Surrogate-model predictions

| Compound | Space group | Case | Functional | Migration barrier [eV] |
|---|---|---|---|---|
| HfO2 | Pca21 | P migration by the vacancy mechanism, polar orthorhombic, on O's site, paired with a vacancy of O, charge -1 | estimated r²SCAN | 2.82 |